These calculated values have been blurred a little, so none is exact

crystal & space group & case & method & remark & pair binding energy (Fermi level at the host's own trapped hole's level, positive = bound) [eV] \\
\hline
β-gallia & C2/m & Be_{Ga}-N_{O} associate & approximate HSE06 hybrid DFT & Be_Ga–N_O(+6) has rearranged away from the named sites; the host may rearrange around Be_Ga–N_O(+6); Be_Ga–N_O(+6) may not be converged & 2.28 \\